Neural-network predictions (not calculations):

Task: estimate the ML-r²SCAN shifted to the HSE06 gap + spin-orbit coupling result for HgSr2SbP [Cmc21].
Answer: estimated absorption edge offset above Eg 0.20 eV

Task: estimate the ML-r2SCAN result for Zn4Mg3La2 [C2/m].
Answer: real part of the relative permittivity at 633 nm -10

Task: estimate the ML-r2SCAN result for GaMnCr2C [P4/mmm].
Answer: minimum unscreened plasma energy over polarizations 2.3 eV

Q: What does ML-r²SCAN+rVV10 give for I4/mmm SrGa4(112) on Pnnm InS(010)?
A: The potential step due to the interface dipole is -2.1 eV.

Task: estimate the ML-r2SCAN result for ScIn2BiO6 [C2/c].
Answer: polaron-renormalised hole mass 6 m0

Task: estimate the ML-r²SCAN+U result for Ni2NbO3(PO4) [Cm].
Answer: logarithmic volume derivative of the magnetic moment 0.0

Q: What does ML-r2SCAN give for Zn4Ir6La [P42/m]?
A: The spectral reflectance R(λ) at 650 nm is 60 %.

Q: What does ML-r²SCAN shifted to the HSE06 gap give for Ca5ZnN4 [Pmmn]?
A: The maximum theoretical PV efficiency for a 0.5-micrometer-thick absorber (direct absorption only) is 19 %.